Machine-learning estimates, not calculations

cubic HfW₂ (111)/trigonal HfTe₂ (0001) by ML-estimated r2SCAN+rVV10 → work of separation W_sep 1.92 J/m²
tetragonal WSi₂ (001)/orthorhombic YSi (111) by ML-estimated r2SCAN+rVV10 → work of separation W_sep 2.43 J/m²
Fm-3m Pd(100) on Cmcm ZrGe2(021) by ML-estimated r2SCAN+rVV10 → work of separation W_sep 3.6 J/m²
P-6m2 WC(11-20) on Pm-3m ZrIr3(110) by ML-estimated r2SCAN+rVV10 → work of separation W_sep 5.37 J/m²
Pt (111) on IrO₂ (101) by ML-estimated r2SCAN+rVV10 (remark: this method has passed no lab check, and failed one on pairs that react) → work of separation W_sep 2.15 J/m²
hexagonal Pt₂Ge (112̄1)/α-Al (111) by ML-estimated r2SCAN+rVV10 → work of separation W_sep 3.39 J/m²
B1 LiF (100)/matlockite-type BaHBr (001) by ML-estimated r2SCAN+rVV10 → work of separation W_sep 0.21 J/m²
Ibam Ba2ZnAs2(010) on Pm-3m TlBr(110) by ML-estimated r2SCAN+rVV10 → work of separation W_sep 0.66 J/m²